Estimated by a model fitted to DFT

Compound  Method  Work of separation per unit area [J/m2]
film of YI₃(0001) (R-3) on Na₃As(0001) (P6₃/mmc)  ML-predicted r²SCAN+rVV10  0.2
film of Pd(111) (Fm-3m) on PtTe₂(0001) (P-3m1)  ML-predicted r²SCAN+rVV10  2.02